melt-quenched amorphous Ga10Sb5Ge4S81 by ML-r²SCAN+D3 (remark: a learned potential made the glass) -> estimated Eg (without band tails) 1.70 eV
BaTiF6 (F-43m), (210) surface by ML-r²SCAN -> surface energy γ 0.28 J m-2
Ag6W3O8(CO3)4 (C2/c), C vacancy by ML-r²SCAN with HSE06 band edges (remark: further charges may be stable) -> (+/0) defect level above the top of the valence band 0.47 eV
β-Ga2O3/β-Al1.25Ga0.75O3 on β-Al0.25In0.25Ga1.5O3(010) by an ML model of a dielectric-dependent hybrid + SOC (remark: this method failed a lab check) -> Ev(β-Ga2O3) - Ev(β-Al1.25Ga0.75O3) 0.08 eV
Au4Ca2SbSn2 (P4/mbm) by ML-r²SCAN -> plasma frequency ωp 4.56 eV
melt-quenched amorphous 22Al2O3-41.5TiO2-36.6HfO2 (mol%) by ML-r²SCAN+rVV10 (remark: a learned potential made the glass) -> ΔE_form -3.41 eV atom⁻¹
Ba3Ge4Se (P63mc), Ge vacancy, in the growth that favours it most by ML-r²SCAN+rVV10 with HSE06 band edges (remark: further charges may be stable) -> formation energy ΔEf with the Fermi level at the center of the bandgap 0.96 eV
As2CdGeN2SiZn (P-1) by ML-r²SCAN+rVV10 -> mean κ_lat at room temperature with no phonon–isotope scattering (r2SCAN phonon BTE) 10.0 W/(m K)
GaGeNaO4 (P6_3) by ML-r²SCAN -> static dielectric constant κ 6.46
Cd5NaSb4 (C2/m) by ML-r²SCAN+rVV10 -> ΔHf -0.13 eV atom⁻¹
As6Ca6O24Se (P2_1/c) by ML-r²SCAN -> modulus of rigidity (G) 32.3 GPa
CsMo2O6 (Cm) by ML-r²SCAN+rVV10 -> ΔHf -2.23 eV atom⁻¹
amorphous Co82B11Nb7 by ML-r²SCAN (remark: a learned potential made the glass) -> ΔE_form 0.07 eV atom⁻¹
Li(110) coating on lithiophosphate-type Li3PO4(110) by ML-r²SCAN+rVV10 (remark: this method failed a lab check) -> W_sep 0.51 J m-2
amorphous Al50Si50 oxynitride with 30% N by ML-r²SCAN+rVV10 (remark: a learned potential made the glass) -> Young modulus 152 GPa
Ruddlesden-Popper Ba2ZrS4(001)/tetragonal BaCu2O2(001) heterojunction by ML-r²SCAN+rVV10 with HSE06 band edges -> Ev(Ba2ZrS4) - Ev(BaCu2O2) -0.34 eV